Estimates for ideal, clean interfaces

P-1 Ca2V2O7(100) on P63mc CdS(11-20) by ML-r²SCAN+rVV10 => work of separation 0.8 J/m²
I41md NbP(001) on P42/mnm SnO2(110) by ML-r²SCAN+rVV10 (remark: this method failed a lab check: work of separation) => work of separation 3.6 J/m²
Ibam Ba2ZnBi2(110) on R3m InSe(0001) by ML-r²SCAN+rVV10 => work of separation 0.4 J/m²
Ni<sub>2</sub>In<sub>3</sub> (10-10)/NbBO<sub>4</sub> (110) by ML-r²SCAN+rVV10 (remark: this method failed a lab check: work of separation) => work of separation 1.1 J/m²
P42/n Zr3Si(100) on Pnma IrGe(011) by ML-r²SCAN+rVV10 => work of separation 4.1 J/m²
Pnnm PtGe2(110) on P3121 AlPO4(0001) by ML-r²SCAN+rVV10 (remark: this method failed a lab check: work of separation) => work of separation 0.9 J/m²
Au (110)/FeAs<sub>2</sub> (101) by ML-r²SCAN+rVV10 (remark: this method failed a lab check: work of separation) => work of separation 1.9 J/m²
Fm-3m InTe(100) on Pm-3m LiTl(111) by ML-r²SCAN+rVV10 => work of separation 0.9 J/m²
LaSF (101)/Te (10-10) by ML-r²SCAN+rVV10 => work of separation 0.3 J/m²
Ba<sub>5</sub>Ta<sub>4</sub>O<sub>15</sub> (0001)/MgBe<sub>2</sub>N<sub>2</sub> (0001) by ML-r²SCAN+rVV10 => work of separation 0.9 J/m²
Li (100)/SnO (001) by ML-r²SCAN+rVV10 (remark: this method failed a lab check: work of separation) => work of separation 0.5 J/m²
LiPb (11-20)/CuAl<sub>2</sub> (110) by ML-r²SCAN+rVV10 => work of separation 1.3 J/m²
BaMg<sub>2</sub>As<sub>2</sub> (0001)/AlAs (111)B by ML-r²SCAN+rVV10 => work of separation 1.3 J/m²
Fm-3m TbAs(100) on P21/c NdS2(100) by ML-r²SCAN+rVV10 (remark: this method failed a lab check: work of separation) => work of separation 1.3 J/m²
HoS (100)/Zr<sub>3</sub>Si (100) by ML-r²SCAN+rVV10 => work of separation 2 J/m²
P-62m Pd2Ge(10-10) on P63/mmc Ru(0001) by ML-r²SCAN+rVV10 => work of separation 3.6 J/m²
BeAl<sub>2</sub>O<sub>4</sub> (100) (olivine type) with a Nb (110) overlayer by ML-r²SCAN+rVV10 (remark: this method failed a lab check: a work of adhesion's change between two substrates) => work of separation 2 J/m²
Cu (110)/Nb<sub>3</sub>Pt (110) by ML-r²SCAN+rVV10 => work of separation 4.3 J/m²
Pm-3m TiRe(100) on Fm-3m HoN(100) by ML-r²SCAN+rVV10 (remark: this method failed a lab check: work of separation) => work of separation 3.1 J/m²
Sm<sub>2</sub>O<sub>2</sub>S (01-11)/SrMg<sub>2</sub>As<sub>2</sub> (0001) by ML-r²SCAN+rVV10 => work of separation 0.8 J/m²
Ag<sub>3</sub>Sn (001)/Ta<sub>3</sub>B<sub>2</sub> (110) by ML-r²SCAN+rVV10 => work of separation 3 J/m²
TiGa<sub>3</sub> (001)/Ti<sub>3</sub>O (0001) by ML-r²SCAN+rVV10 => work of separation 4.1 J/m²
Cu<sub>3</sub>Au (111)/ScB<sub>2</sub> (10-11) by ML-r²SCAN+rVV10 => work of separation 3 J/m²
Pm-3n V3Ge(111) on Fm-3m Pt(100) by ML-r²SCAN+rVV10 => work of separation 5.6 J/m²
Hf (10-10)/Nb<sub>2</sub>C (201) by ML-r²SCAN+rVV10 => work of separation 4.8 J/m²
HfTe<sub>2</sub> (0001)/Cu<sub>3</sub>TaTe<sub>4</sub> (110) by ML-r²SCAN+rVV10 (remark: this method failed a lab check: work of separation) => work of separation 0.3 J/m²
Pt<sub>5</sub>Se<sub>4</sub> (001)/Ni (111) by ML-r²SCAN+rVV10 => work of separation 2.4 J/m²
HoHg (111)/Hf<sub>3</sub>Te<sub>2</sub> (001) by ML-r²SCAN+rVV10 => work of separation 1.2 J/m²
Ir<sub>3</sub>Ge<sub>7</sub> (110)/Mo<sub>5</sub>Si<sub>3</sub> (101) by ML-r²SCAN+rVV10 => work of separation 3.2 J/m²
Pd<sub>2</sub>Si (10-10)/Bi<sub>2</sub>O<sub>2</sub>Se (112) by ML-r²SCAN+rVV10 (remark: this method failed a lab check: work of separation) => work of separation 1.3 J/m²
Ir (111)/BaMg<sub>2</sub>P<sub>2</sub> (0001) by ML-r²SCAN+rVV10 (remark: this method failed a lab check: work of separation) => work of separation 2.2 J/m²
Fm-3m Na2Te(111) on F-43m BN(111)B by ML-r²SCAN+rVV10 => work of separation 1.3 J/m²